Calculated results with some random noise added

Interstitial H next to interstitial O in baddeleyite-type HfO2 was studied in approximate HSE06, where its reaction energy gain for H_i(+1) + O_i(+1) → H_i–O_i(+2) equals -0.5 eV.

Sr on La's site next to Zr on La's site in hexagonal La2O3 was studied in approximate HSE06 (remark: the host may rearrange around Sr_La–Zr_La(-1); a level of Zr_La(0) may be missing), where its binding energy associated with Sr_La(-1) + Zr_La(0) → Sr_La–Zr_La(-1) equals 0.21 eV.

Within approximate HSE06, Cl on O's site next to F on O's site in α-Al2O3 is found to have a fixed-charge binding energy (q = +2) of 0.27 eV.

Within approximate HSE06, a complex of S in place of one C atom and S substituting for C in 4H-SiC in P63mc (remark: S_C–S_C(+4) may not be converged) is found to have a binding energy (positive if they attract) (S_C(+2) + S_C(+2) → S_C–S_C(+4)) of -1.98 eV.

The Zr_Ga-H_i complex in monoclinic Ga2O3 was studied in approximate HSE06, where its Fermi-level-dependent binding energy at mid-gap equals -0.41 eV.

Within approximate HSE06, C on Ga's site next to a vacancy of N in wurtzite GaN (remark: C_Ga–v_N can rearrange into a lower defect) is found to have a binding energy with pair and constituents neutral of 1.36 eV.

Within approximate HSE06, the La_Zr substitutional defect directly beside the H interstitial in baddeleyite (ZrO2) (remark: the host may rearrange around La_Zr–H_i(+2); the host may rearrange around La_Zr(+2)) is found to have a binding energy (Fermi level at the host's own trapped hole's level) of 0.34 eV.

Within approximate HSE06, the Ga_Al-S_N pair in 2H-AlN is found to have a binding energy (attraction positive) for Ga_Al(0) + S_N(+1) → Ga_Al–S_N(+1) of 0.07 eV.

Within approximate HSE06, a complex of Al substituting for Ga and an extra, interstitial O atom in crystalline InGaZnO4, with Ga and Zn ordered in rows is found to have an energy gain upon Al_Ga(0) + O_i(+1) + h⁺ → Al_Ga–O_i(+2) of 0.5 eV.

The nearest-neighbour configuration of one Al atom in place of a host Zn atom and the Al-on-Zn substitution in zinc-blende ZnS in F-43m was studied in approximate HSE06, where its defect-pair binding energy for Al_Zn(+1) + Al_Zn(+1) + 2 e⁻ → Al_Zn–Al_Zn(0) equals -0.47 eV.

A nearest-neighbor pair of an In_Ge substitution and C substituting for Ge in germanium was studied in approximate HSE06, where its neutral-state association energy equals 0.76 eV.

C substituting for O beside Al on the Hf site in Hf0.5Zr0.5O2 in hafnia's polar orthorhombic form, with Hf and Zr in alternate (001) planes was studied in approximate HSE06, where its fixed-charge binding energy for Al_Hf(-1) + C_O(+1) → Al_Hf–C_O(0) equals 1.53 eV.

The nearest-neighbour configuration of C at an interstitial site and a single F interstitial in diamond cubic Si in Fd-3m was studied in approximate HSE06, where its neutral binding energy equals 2.64 eV.